Estimated by a model fitted to DFT

ferroelectric orthorhombic HfO$_{2}$, Ta-Sn pair (TaHf–SnHf) by ML-HSE06 => binding energy (positive if they attract) (Sn_Hf(0) + Ta_Hf(+1) → Sn_Hf–Ta_Hf(+1)) 0.13 eV
4H-SiC (space group P63mc), Ga on C's site next to a vacancy of C by surrogate HSE06 => binding energy (positive if they attract) (Ga_C(-1) + v_C(-1) → Ga_C–v_C(-2)) 1.13 eV